Properties predicted by machine learning for real and hypothetical materials:

cubic ScCu5 (210) surface in #216 by ML-r2SCAN → surface formation energy 1.7 J m-2